{"formula": "sodium magnesium tin sulfide Na2MgSnS4", "sg": "P2/m, no. 10", "case": "(001) slab, from the bulk band edges", "xc": "ML-HSE06", "VBM depth below vacuum [eV]": 3.9}